Surrogate-model predictions

β-Ga2O3, molybdenum–arsenic complex (Mo_Ga–As_Ga) by ML-estimated DFT-HSE06 → E_bind (> 0 is attractive) for (As_Ga–Mo_Ga)^+5 from As_Ga^+2 + Mo_Ga^+3 -1.91 eV
C [Fd-3m], interstitial C next to interstitial vanadium (V, which isn't a vacancy) by estimated DFT-HSE06 → E_bind (> 0 is attractive) for Fermi energy at mid-gap 4.74 eV
zinc-blende GaAs [F-43m], C on As's site next to Cl on As's site by ML-DFT-HSE06 → E_bind (> 0 is attractive) for (C_As–Cl_As)^+1 from C_As^-1 + Cl_As^+2 0.6 eV
beta-Si3N4, tin–boron complex (Sn_Si–B_Si) by ML-predicted DFT-HSE06 → E_bind (> 0 is attractive) for Fermi energy at mid-gap 0.23 eV
cubic Y2O3 [Ia-3], Hf on Y's site next to S on O's site by ML-predicted DFT-HSE06 → E_bind (> 0 is attractive) for (Hf_Y–S_O)^+3 from Hf_Y^+1 + S_O^+2 -0.28 eV
rutile SnO2 [P42/mnm, No. 136], antimony–hafnium complex (Sb_Sn–Hf_Sn) by ML-estimated DFT-HSE06 → E_bind (> 0 is attractive) for (Hf_Sn–Sb_Sn)^+1 from Hf_Sn^0 + Sb_Sn^+1 0.07 eV
2H-WS2 [P63/mmc], Mn on W's site next to interstitial Mn by ML-estimated DFT-HSE06 → E_bind (> 0 is attractive) for (Mn_W–Mn_i)^0 from Mn_W^-1 + Mn_i^+1 1.17 eV
cuprite Cu2O, hydrogen–indium complex (H_i–In_Cu) by surrogate DFT-HSE06 → E_bind (> 0 is attractive) for Fermi energy at the conduction band edge -0.06 eV
2H-MoS2 [P63/mmc, No. 194], rhenium–iron complex (Re_Mo–Fe_Mo) by surrogate DFT-HSE06 → E_bind (> 0 is attractive) for (Fe_Mo–Re_Mo)^+1 from Fe_Mo^0 + Re_Mo^+1 -0.09 eV
HfSiO4 [I41/amd], K on Si's site next to Ta on Si's site by estimated DFT-HSE06 → E_bind (> 0 is attractive) for (K_Si–Ta_Si)^-2 from K_Si^-3 + Ta_Si^+1 1.07 eV
α-quartz GeO2 [P3121, No. 152], tin–hafnium complex (Sn_Ge–Hf_Ge) by estimated DFT-HSE06 → E_bind (> 0 is attractive) for Fermi level at the host's own trapped hole's level 0.13 eV
hexagonal boron nitride, F interstitial paired with B-site Zn by ML-predicted DFT-HSE06 → E_bind (> 0 is attractive) for neutral pair from neutral constituents 2.28 eV
wurtzite AlN, vanadium interstitial neighboring a zinc atom occupying an aluminum lattice site by estimated DFT-HSE06 → E_bind (> 0 is attractive) for (Zn_Al–vanadium_i)^+2 from Zn_Al^-1 + vanadium_i^+3 2.27 eV
monoclinic HfO2, lutetium–cadmium complex (Lu_Hf–Cd_Hf) by surrogate DFT-HSE06 → E_bind (> 0 is attractive) for (Cd_Hf–Lu_Hf)^-3 from Cd_Hf^-2 + Lu_Hf^-1 -0.33 eV
zinc-blende CdTe [F-43m], Hf on Cd's site next to N on Te's site by ML-predicted DFT-HSE06 → E_bind (> 0 is attractive) for Fermi energy at the valence band edge 0.81 eV
4H-SiC, vacancy–bismuth complex (V_Si–Bi_Si) by ML-estimated DFT-HSE06 → E_bind (> 0 is attractive) for (Bi_Si–V_Si)^-2 from Bi_Si^-1 + V_Si^-1 1.81 eV
cubic In2O3, molybdenum–carbon complex (Mo_In–C_In) by ML-DFT-HSE06 → E_bind (> 0 is attractive) for Fermi level at the host's own trapped hole's level -0.1 eV
wurtzite ZnO [P63mc], vacancy of O next to interstitial Cu by estimated DFT-HSE06 → E_bind (> 0 is attractive) for (V_O–Cu_i)^+4 from V_O^+2 + Cu_i^+2 -1.53 eV
InGaZnO4 [P2/m, No. 10], tungsten–lutetium complex (W_In–Lu_Ga), an ordered alloy by ML-predicted DFT-HSE06 → E_bind (> 0 is attractive) for (Lu_Ga–W_In)^+2 from Lu_Ga^0 + W_In^+2 0.13 eV
A-type La2O3, cobalt–germanium complex (Co_i–Ge_La) by ML-predicted DFT-HSE06 → E_bind (> 0 is attractive) for Fermi energy at the conduction band edge 1.05 eV
HfZrO4 [Pc, No. 7], nitrogen–magnesium complex (N_i–Mg_Hf), an ordered alloy by surrogate DFT-HSE06 → E_bind (> 0 is attractive) for (Mg_Hf–N_i)^-1 from Mg_Hf^-2 + N_i^+1 0.97 eV
sapphire (Al2O3), manganese–hydrogen complex (Mn_i–H_i) by ML-estimated DFT-HSE06 → E_bind (> 0 is attractive) for (H_i–Mn_i)^+1 from H_i^+1 + Mn_i^0 1.19 eV
diamond cubic Si [Fd-3m], Ag on Si's site next to Sn on Si's site by ML-DFT-HSE06 → E_bind (> 0 is attractive) for (Ag_Si–Sn_Si)^0 from Ag_Si^0 + Sn_Si^0 0.29 eV
Si2N2O [Cmc21], Mg on Si's site next to O on N's site by estimated DFT-HSE06 → E_bind (> 0 is attractive) for neutral pair from neutral constituents 5.63 eV
zincblende InP, manganese–cadmium complex (Mn_i–Cd_In) by ML-estimated DFT-HSE06 → E_bind (> 0 is attractive) for (Cd_In–Mn_i)^0 from Cd_In^-1 + Mn_i^+1 0.59 eV
hexagonal GaN, niobium–magnesium complex (Nb_Ga–Mg_Ga) by estimated DFT-HSE06 → E_bind (> 0 is attractive) for neutral pair from neutral constituents 3.19 eV
rutile TiO2, silicon–magnesium complex (Si_O–Mg_Ti) by ML-predicted DFT-HSE06 → E_bind (> 0 is attractive) for Fermi energy at mid-gap 1.23 eV
Ge-I, silicon–lutetium complex (Si_Ge–Lu_Ge) by estimated DFT-HSE06 → E_bind (> 0 is attractive) for (Lu_Ge–Si_Ge)^-1 from Lu_Ge^-1 + Si_Ge^0 0.03 eV
cubic CeO2, vacancy–tin complex (V_Ce–Sn_Ce) by ML-predicted DFT-HSE06 → E_bind (> 0 is attractive) for (Sn_Ce–V_Ce)^-2 from Sn_Ce^0 + V_Ce^-2 0.54 eV
m-ZrO2, nickel–tungsten complex (Ni_i–W_Zr) by ML-estimated DFT-HSE06 → E_bind (> 0 is attractive) for neutral pair from neutral constituents 0.46 eV
α-quartz SiO2 [P3221, No. 154], lithium–beryllium complex (Li_i–Be_Si) by ML-estimated DFT-HSE06 → E_bind (> 0 is attractive) for (Be_Si–Li_i)^-1 from Be_Si^-2 + Li_i^+1 3.12 eV
tetragonal SrTiO3, scandium–iron complex (Sc_Ti–Fe_Ti) by estimated DFT-HSE06 → E_bind (> 0 is attractive) for (Fe_Ti–Sc_Ti)^-2 from Fe_Ti^-1 + Sc_Ti^-1 -0.17 eV